{"formula": "Nd2TaSbO8", "sg": "Pm", "xc": "ML-r2SCAN meta-GGA", "hole mass [m_e]": 3.9}